Estimated by a model fitted to DFT

Q: What does ML-estimated r²SCAN give for nitrogen hopping between interstitial positions in hexagonal SiC (P6₃mc) (4H, doubly positive)?
A: The migration barrier is 2.24 eV.

Task: estimate the ML-HSE result for aluminum incorporated on the gallium sublattice neighboring iron incorporated on the gallium sublattice in monoclinic Ga₂O₃ (remark: shallow levels aren't counted).
Answer: transition level above valence band (+1/0) 0.67 eV

Task: estimate the ML-estimated HSE result for indium incorporated on the strontium sublattice neighboring a nitrogen interstitial defect in tetragonal SrTiO₃.
Answer: binding energy (positive if they attract) (Fermi level at the host's own trapped hole's level) 0.44 eV

Q: What does ML-HSE give for gallium incorporated on the lanthanum sublattice neighboring a beryllium interstitial defect in hexagonal La₂O₃ (P3̄m1)?
A: The binding energy (positive if they attract) (Ga_La(0) + Be_i(0) → Ga_La–Be_i(0)) is 0.96 eV.

Task: estimate the estimated HSE result for Ca on Al's site next to W on La's site in rhombohedral LaAlO3 (R-3c) (remark: shallow levels aren't counted).
Answer: transition level above valence band (-2/-3) 5.11 eV

Q: What does ML-estimated HSE give for B on Hf's site next to S on O's site in monoclinic HfO2 (P21/c)?
A: The binding energy (positive if they attract) (B_Hf(+1) + S_O(+6) → B_Hf–S_O(+7)) is 4.78 eV.

Task: estimate the ML-predicted HSE result for C on Ge's site next to Ga on Ge's site in rutile GeO2 (P42/mnm) (remark: shallow levels aren't counted).
Answer: transition level above valence band (+1/0) 0.18 eV

Q: What does surrogate HSE give for sulfur on a lattice site neighboring an oxygen interstitial defect in cubic C (Fd3̄m)?
A: The binding energy (positive if they attract) (Fermi level at mid-gap) is 3.27 eV.

Task: estimate the estimated HSE result for Ta on Sn's site next to Ta on Sn's site in rutile SnO2 (P42/mnm).
Answer: binding energy (positive if they attract) (Ta_Sn(+1) + Ta_Sn(+1) → Ta_Sn–Ta_Sn(+2)) -0.21 eV

Q: What does ML-HSE give for a potassium interstitial defect neighboring a nickel interstitial defect in monoclinic ZrO₂ (P2₁/c)?
A: The binding energy (positive if they attract) (Fermi level at the host's own trapped hole's level) is -0.44 eV.

Q: What does ML-HSE give for tin incorporated on the molybdenum sublattice neighboring tungsten incorporated on the molybdenum sublattice in 2H-MoS₂ (P6₃/mmc) (remark: shallow levels aren't counted)?
A: The transition level above valence band (-1/-2) is 0.7 eV.

Task: estimate the ML-estimated HSE result for Zn on Si's site next to interstitial N in diamond cubic Si (Fd-3m).
Answer: binding energy (positive if they attract) (Zn_Si(-1) + N_i(+1) → Zn_Si–N_i(0)) 1.55 eV

Q: What does ML-estimated r²SCAN give for migration of the Ge_Mg–V_Mg pair in cubic MgO (Fm3̄m) (rock-salt, net charge 0)?
A: The migration barrier is 2.59 eV.

Task: estimate the ML-estimated HSE result for a hydrogen interstitial defect neighboring a manganese interstitial defect in zinc blende GaP (F4̄3m).
Answer: binding energy (positive if they attract) (Fermi level at mid-gap) 1.22 eV

Task: estimate the ML-estimated HSE result for beryllium incorporated on the aluminum sublattice neighboring nitrogen incorporated on the oxygen sublattice in corundum (Al₂O₃).
Answer: binding energy (positive if they attract) (Be_Al(0) + N_O(+3) → Be_Al–N_O(+3)) 2.78 eV

Q: What does ML-predicted HSE give for Na on Ga's site next to S on O's site in InGaZnO4 (P2/m) (an ordered alloy)?
A: The binding energy (positive if they attract) (Fermi level at mid-gap) is 1.52 eV.

Q: What does surrogate r²SCAN give for migration of the Sb_Ge–V_Ge pair in cubic Ge (Fd3̄m) (diamond-cubic, net charge 0)?
A: The migration barrier is 0.9 eV.

Q: What does surrogate HSE give for iron incorporated on the zinc sublattice neighboring a carbon interstitial defect in wurtzite ZnO (P6₃mc)?
A: The binding energy (positive if they attract) (Fe_Zn(+1) + C_i(+2) → Fe_Zn–C_i(+3)) is -1.06 eV.

Q: What does estimated r²SCAN give for scandium hopping between interstitial positions in cubic ZnS (F4̄3m) (zinc-blende, triply positive)?
A: The migration barrier is 1.43 eV.

Task: estimate the surrogate HSE result for sulfur incorporated on the oxygen sublattice neighboring an iron interstitial defect in low quartz (SiO₂).
Answer: binding energy (positive if they attract) (Fermi level at the valence band's top) -1.09 eV

Task: estimate the ML-predicted r²SCAN result for tungsten hopping between interstitial positions in cubic Y₃Al₅O₁₂ (Ia3̄d) (garnet, net charge 0).
Answer: migration barrier 1.26 eV

Q: What does ML-estimated HSE give for an indium monovacancy neighboring an indium monovacancy in cubic In₂O₃ (remark: shallow levels aren't counted)?
A: The transition level above valence band (0/-1) is 1.97 eV.

Q: What does surrogate HSE give for silver incorporated on the zirconium sublattice neighboring a hydrogen interstitial defect in monoclinic ordered Hf₀.₅Zr₀.₅O₂ (Pc) (ordered alloy structure) (remark: shallow levels aren't counted)?
A: The transition level below conduction band (0/-1) is 4.18 eV.

Q: What does ML-r²SCAN give for chlorine hopping between interstitial positions in tetragonal TiO₂ (I4₁/amd) (anatase, triply positive)?
A: The migration barrier is 1.45 eV.

Task: estimate the ML-estimated r²SCAN result for ruthenium hopping between interstitial positions in rhombohedral YOF (R3̄m) (rhombohedral, doubly positive).
Answer: migration barrier 2.28 eV

Q: What does estimated r²SCAN give for migration of the S_F–V_F pair in orthorhombic YF₃ (Pnma) (orthorhombic, net charge 0)?
A: The migration barrier is 1.16 eV.

Q: What does surrogate HSE give for zinc incorporated on the aluminum sublattice neighboring interstitial nitrogen in wurtzite AlN (P6₃mc)?
A: The binding energy (positive if they attract) (Fermi level at the valence band's top) is 1.59 eV.

Task: estimate the estimated r²SCAN result for lanthanum hopping between interstitial positions in cubic GaSb (F4̄3m) (zinc-blende, singly positive).
Answer: migration barrier 1.26 eV

Q: What does ML-estimated HSE give for Na on Si's site next to a vacancy of Hf in HfSiO4 (I41/amd) (remark: shallow levels aren't counted)?
A: The transition level below conduction band (-6/-7) is 3.46 eV.

Task: estimate the ML-estimated HSE result for a beryllium interstitial defect neighboring a nitrogen interstitial defect in α-SnO.
Answer: binding energy (positive if they attract) (between neutral defects) 2.04 eV

Q: What does ML-predicted HSE give for magnesium incorporated on the indium sublattice neighboring sodium incorporated on the gallium sublattice in CuAu-I ordered In₀.₅Ga₀.₅As (ordered alloy structure)?
A: The binding energy (positive if they attract) (Fermi level at the valence band's top) is 0.3 eV.